compound & symmetry & system & functional & remark & result \\
\hline
ZnInPS & R3m & oxygen dopant on a phosphorus site (O_P) & an ML model of the study of a defect (r2SCAN, against HSE06's band edges, with one trapped carrier's self-interaction removed) & further charges may be stable & defect's formation energy in mid-gap, under the growth that favours it 1.3 eV \\
(101̄0)-oriented Fe₃Sn₄Ge₂ surface & P3̄m1 & - & ML-RPBE & - & work function 4.2 eV \\
VSe₃ & P2₁/m & - & ML-r2SCAN & - & mean linear thermal expansion at 300 K 17 ppm/K \\
Ca₃RhPd & Fmmm & - & ML-r2SCAN & - & energy of formation -0.5 eV/atom \\
Er5Mo2O12 & C2 & Mo migration by the vacancy mechanism, charge: 2, path: the easiest & ML-HSE06 on a learned potential's paths & - & migration barrier 2.7 eV \\
BaS₃ & P4̄2₁m & titanium dopant on a sulfur site (Ti_S) & ML-DD-RSH-CAM & further charges may be stable & transition level above valence band (+1/0) 1.4 eV \\
Ca₂MoVO₄ & P2/m & - & ML-r2SCAN+U & - & shear modulus 83 GPa \\
TiRuPtGa & Cmmm & - & ML-r2SCAN & - & estimated band gap 0.0 eV \\
RbKPuO₄ & Cmcm & - & ML-HSE06 & - & electronic permittivity 3.6 \\
amorphous Al₀.₈B₀.₂O₀.₃₃N₀.₇₈/4H-SiC & - & - & ML-r2SCAN with hybrid band edges & a learned potential made the glass; this method failed a lab check & electron barrier 0.7 eV \\
a-(Al₂O₃)₀.₄₂₂(Ta₂O₅)₀.₄₁₃(HfO₂)₀.₁₆₅ & - & - & ML-r2SCAN with HSE06's shift & a learned potential made the glass; this method failed a lab check & estimated Tauc gap 4.9 eV \\
Hg₈Be₁₅NbSe₁₆In₈ & P1 & - & ML-r2SCAN+rVV10 & - & shear modulus 21 GPa \\
a-(SiO₂)₀.₇₃₆(B₂O₃)₀.₀₉₉(SrO)₀.₁₆₅ & - & - & ML-r2SCAN with HSE06's shift & a learned potential made the glass; this method failed a lab check & estimated Tauc gap 6.9 eV \\
MnIn2Fe2S7 & C2 & - & ML-r2SCAN+rVV10 & without LO-TO splitting & top optical phonon 370 cm-1 \\
Co₂MgGa & Fm3̄m & Co–Mg exchange defect, charge: 0 & ML-r2SCAN & - & energy to exchange two nearby atoms 0.4 eV \\
Nb₁₁Au₂N₉ & R3̄m & - & ML-r2SCAN & - & bulk modulus 274 GPa \\
monolayer PdSe2 on Cu(111) & - & - & ML-r2SCAN+rVV10 & - & unrelaxed work of separation 1.9 J/m² \\
Pb2ZnS3 & Cmc21 & - & ML-HSE06 & - & estimated band gap 2.1 eV \\
(103)-oriented Y₃Bi₂As surface & I4/mmm & - & ML-r2SCAN & - & adsorption energy of H by r2SCAN 0.5 eV \\
MgSb2S4 & Fd-3m & (311) surface & ML-r2SCAN+rVV10 & - & surface energy 0.4 J/m2 \\
MgAl₂O₂F₆ & P1 & - & ML-r2SCAN+U & - & hole mass 13 m_e \\
cubic barium oxide (100) on an orthorhombic LaOS(201) substrate & - & - & ML-r2SCAN+rVV10 with HSE06 band edges & - & valence offset (film less substrate) -0.6 eV \\
NaLiReF₆ & P3̄1c & - & ML-r2SCAN & - & mean electron mass 40 m_e \\
hexagonal SrAg₅(0001)/scheelite-type zirconium germanate (001) interface & - & - & ML-r2SCAN+rVV10 with HSE06 band edges & this method failed a lab check & electron barrier 1.0 eV \\
tetragonal copper dialuminide (101) covered by rock-salt magnesium oxide (100) & - & - & ML-r2SCAN+rVV10 & this method failed a lab check & work of separation 0.8 J/m² \\
(100)-oriented Ba₅P₄ surface & Cmce & from the bulk band edges & ML-HSE06 & - & ionization energy 4.4 eV \\
(110)-oriented AlO surface & P4₁2₁2 & from the bulk band edges & ML-HSE06 & - & ionization energy 5.9 eV \\
a-Y₂O₃–Al₂O₃ (52 mol% Y₂O₃, 48 mol% Al₂O₃) & - & - & ML-r2SCAN+rVV10 & a learned potential made the glass & formation energy -3.6 eV/atom \\
MnGa2 & Fddd & - & ML-r2SCAN & - & phonon-limited resistivity at 300 K 58 μΩ cm \\
Nb₃Ga/H-terminated diamond(110) metal-semiconductor junction & - & - & ML-r2SCAN with HSE06 band edges & this method failed a lab check & electron barrier 4.9 eV \\
a-Si₂₉As₁₄Te₅₇ (at.%) & - & - & ML-r2SCAN+rVV10 & a learned potential made the glass & formation energy 0.0 eV/atom \\
OsRhP & P2₁3 & - & ML-r2SCAN & - & phonon-limited resistivity at 300 K 49 μΩ cm \\